{"formula": "amorphous SiO2/HfO2 with an oxide layer of 50% Ta and 50% Y, at 3.6×10¹⁴ cations/cm²", "xc": "ML-DFT-r2SCAN", "remark": "a learned potential made the glass; this method failed a lab check; the HfO2 is largely crystalline", "threshold shift [V]": -0.194}
{"formula": "stack with Po oxide between amorphous SiO2 and amorphous HfO2", "xc": "ML-DFT-r2SCAN", "remark": "a learned potential made the glass; this method failed a lab check; the HfO2 is largely crystalline", "threshold shift [V]": -0.844}
{"formula": "(La,Ti)Ox-inserted amorphous SiO2/HfO2 (inserted cations: 50% La, 50% Ti)", "xc": "ML-DFT-r2SCAN", "remark": "a learned potential made the glass; this method failed a lab check; the HfO2 is largely crystalline", "threshold shift [V]": -0.355}
{"formula": "(Ag,Li)Ox-inserted amorphous SiO2/HfO2 (inserted cations: 75% Ag, 25% Li)", "xc": "ML-DFT-r2SCAN", "remark": "a learned potential made the glass; this method failed a lab check; the HfO2 is largely crystalline", "threshold shift [V]": -0.979}